Estimates, from a fitted model

For each compound: ML-estimated band gap [eV]; ML-estimated highest phonon frequency [cm^-1]; ML-estimated atomic volume [Å^3]; ML-estimated formation enthalpy [eV/atom]; ML-estimated Young modulus [GPa]
In0.92Ga0.08Sb is 0.23 197 34 -0.15 56
MoS0.48O1.52 is 1.7 703 12.6 -1.78 200
Co2Si0.06Ge0.94O4 is 3.3 810 10.5 -1.66 170
KAl0.6Te1.4O6 is 3.0 886 13.7 -1.74 110
KSn1.97P3Pd0.03 (C2/c, No. 15) is 1.3 385 27 -0.32 48
Mn0.98Co0.02O2.16H0.32 is 1.4 1471 10.1 -1.77 140
CrLiMnO4 is 1.4 713 10.1 -2.23 130
Ag0.75Na0.25SbSe1.6S0.2Te0.2 is 1.1 258 26 -0.31 35